| formula | method | remark | result |
|---|---|---|---|
| bilayer IrO2 | ML-r2SCAN+rVV10 | this method failed a lab check | reversible work of separation per unit interface area 0.449 J m⁻² |
| Fd-3m MgRh2O4(110) on F-43m GaSb(110) | ML-r2SCAN+rVV10 | this method failed a lab check | work of separation (WoS) 2.28 J m⁻² |